Neural-network predictions for materials that may not exist (not calculations)

CrTiNbO₆ (Pna2₁) was studied in ML-rev-vdW-DF2, where its energy of the lowest non-ferromagnetic order relative to the ferromagnetic state equals -7 meV per magnetic atom.